{"compound": "amorphous Nb56Si20Co14Ge10 oxide", "method": "ML-r2SCAN+rVV10", "remark": "a learned potential made the glass", "gravimetric density [g/cm³]": 3.88}
{"compound": "non-crystalline Co–Nb–B (72 at.% Co, 8 at.% Nb and 20 at.% B)", "method": "ML-r2SCAN", "remark": "a learned potential made the glass", "gravimetric density [g/cm³]": 8.41}
{"compound": "yttrium boron oxide glass (B/(Y+B) = 0.44)", "method": "ML-r2SCAN+rVV10", "remark": "a learned potential made the glass", "gravimetric density [g/cm³]": 4.22}
{"compound": "non-crystalline Ti–Ni–P (80 at.% Ti, 6 at.% Ni and 14 at.% P)", "method": "ML-r2SCAN", "remark": "a learned potential made the glass", "gravimetric density [g/cm³]": 4.79}
{"compound": "Si–Se glass (21 at.% Si and 79 at.% Se)", "method": "ML-r2SCAN+rVV10", "remark": "a learned potential made the glass", "gravimetric density [g/cm³]": 3.64}
{"compound": "PbHfAlBiOx glass (Pb:Hf:Al:Bi = 36:27:25:12)", "method": "ML-r2SCAN+rVV10", "remark": "a learned potential made the glass", "gravimetric density [g/cm³]": 7.66}
{"compound": "amorphous W61Sn20Ge11S8 oxide", "method": "ML-r2SCAN+rVV10", "remark": "a learned potential made the glass", "gravimetric density [g/cm³]": 5.26}
{"compound": "SnLaInOx glass (Sn:La:In = 53:29:18)", "method": "ML-r2SCAN+rVV10", "remark": "a learned potential made the glass", "gravimetric density [g/cm³]": 6.48}
{"compound": "Si–Se–S glass (16 at.% Si, 21 at.% Se and 63 at.% S)", "method": "ML-r2SCAN+rVV10", "remark": "a learned potential made the glass", "gravimetric density [g/cm³]": 2.43}
{"compound": "amorphous Ge64Ba16Ti13Bi7 oxide", "method": "ML-r2SCAN+rVV10", "remark": "a learned potential made the glass", "gravimetric density [g/cm³]": 4.63}
{"compound": "amorphous Mo74Ta16Au10", "method": "ML-r2SCAN", "remark": "a learned potential made the glass", "gravimetric density [g/cm³]": 11.99}
{"compound": "Ge–As–Te–Se glass (25 at.% Ge, 27 at.% As, 16 at.% Te and 32 at.% Se)", "method": "ML-r2SCAN+rVV10", "remark": "a learned potential made the glass", "gravimetric density [g/cm³]": 4.74}
{"compound": "amorphous La45B27Ca19Si9 oxide", "method": "ML-r2SCAN+rVV10", "remark": "a learned potential made the glass", "gravimetric density [g/cm³]": 4.69}
{"compound": "amorphous Nb31S31Se38", "method": "ML-r2SCAN+rVV10", "remark": "a learned potential made the glass", "gravimetric density [g/cm³]": 4.51}
{"compound": "amorphous Cu52Au18La27P3", "method": "ML-r2SCAN", "remark": "a learned potential made the glass", "gravimetric density [g/cm³]": 9.02}
{"compound": "Al-Hf-O-N glass (cation ratio Al:Hf = 65:35, N/(N+O) = 0.39)", "method": "ML-r2SCAN+rVV10", "remark": "a learned potential made the glass", "gravimetric density [g/cm³]": 5.99}
{"compound": "amorphous Al77Sr16Zr7", "method": "ML-r2SCAN", "remark": "a learned potential made the glass", "gravimetric density [g/cm³]": 3.34}
{"compound": "TaBiTiBaOx glass (Ta:Bi:Ti:Ba = 71:13:11:5)", "method": "ML-r2SCAN+rVV10", "remark": "a learned potential made the glass", "gravimetric density [g/cm³]": 7.38}
{"compound": "AlTaBaOx glass (Al:Ta:Ba = 37:35:28)", "method": "ML-r2SCAN+rVV10", "remark": "a learned potential made the glass", "gravimetric density [g/cm³]": 5.71}
{"compound": "indium germanium tin zinc oxide glass (Ge/(In+Ge+Sn+Zn) = 0.11, Sn/(In+Ge+Sn+Zn) = 0.08, Zn/(In+Ge+Sn+Zn) = 0.03)", "method": "ML-r2SCAN+rVV10", "remark": "a learned potential made the glass", "gravimetric density [g/cm³]": 6.60}
{"compound": "amorphous Ge6Pd78Si16", "method": "ML-r2SCAN+rVV10", "remark": "a learned potential made the glass", "gravimetric density [g/cm³]": 8.79}
{"compound": "amorphous Co16Ni50Fe34", "method": "ML-r2SCAN", "remark": "a learned potential made the glass", "gravimetric density [g/cm³]": 8.47}
{"compound": "BaTeNbOx glass (Ba:Te:Nb = 42:42:16)", "method": "ML-r2SCAN+rVV10", "remark": "a learned potential made the glass", "gravimetric density [g/cm³]": 5.16}
{"compound": "amorphous Si54Al39Ca7 oxide", "method": "ML-r2SCAN+rVV10", "remark": "a learned potential made the glass", "gravimetric density [g/cm³]": 2.54}
{"compound": "Si-Al-O-N glass (cation ratio Si:Al = 88:12, N/(N+O) = 0.48)", "method": "ML-r2SCAN+rVV10", "remark": "a learned potential made the glass", "gravimetric density [g/cm³]": 2.77}
{"compound": "Sn-Zn-In-O glass (cation ratio Sn:Zn:In = 51:38:11)", "method": "ML-r2SCAN+rVV10", "remark": "a learned potential made the glass", "gravimetric density [g/cm³]": 6.38}
{"compound": "non-crystalline Fe–Y–Ge–B (53 at.% Fe, 10 at.% Y, 5 at.% Ge and 32 at.% B)", "method": "ML-r2SCAN", "remark": "a learned potential made the glass", "gravimetric density [g/cm³]": 6.46}
{"compound": "non-crystalline Co–Nb–B (70 at.% Co, 17 at.% Nb and 13 at.% B)", "method": "ML-r2SCAN", "remark": "a learned potential made the glass", "gravimetric density [g/cm³]": 8.61}
{"compound": "amorphous Zr64Fe13Nb14Ta9", "method": "ML-r2SCAN", "remark": "a learned potential made the glass", "gravimetric density [g/cm³]": 7.68}
{"compound": "amorphous Ta57Si43 oxynitride with 50% N", "method": "ML-r2SCAN+rVV10", "remark": "a learned potential made the glass", "gravimetric density [g/cm³]": 6.68}
{"compound": "amorphous Ge8Se58Te34", "method": "ML-r2SCAN+rVV10", "remark": "a learned potential made the glass", "gravimetric density [g/cm³]": 4.85}
{"compound": "amorphous In17Te62Se21", "method": "ML-r2SCAN+rVV10", "remark": "a learned potential made the glass", "gravimetric density [g/cm³]": 5.64}